Machine-learning estimates, not calculations

At the ML-predicted HSE06 level, a nearest-neighbor pair of a F_i interstitial and Se on the F site in CaF2 (Fm-3m) shows a fixed-charge binding energy for Se_F(+2) + F_i(-1) → Se_F–F_i(+1) of 2.77 eV. According to ML-HSE06, a calcium atom occupying a gallium site next to a scandium atom occupying a gallium site in wurtzite GaN has a pair binding energy (Ca_Ga(0) + Sc_Ga(0) → Ca_Ga–Sc_Ga(0)) of 0.03 eV.